ML-r²SCAN predicts that a (112̄0)-oriented Zn₂₄PN₁₅ surface [R3̄, #148] has an ionization energy of 4.2 eV.

ML-r2SCAN+rVV10 predicts that 83SiO$_2$-9CaO-8TeO$_2$ glass (mol%) (remark: a learned potential made the glass) has a formation energy per atom (E_form) of -2.8 eV/atom.